| Formula | Symmetry | Case | Functional | Work function Φ [eV] |
|---|---|---|---|---|
| Mo₂GeAs | P6̄m2, #187 | (112̄2) surface plane | ML-DFT (r2SCAN) | 4.4 |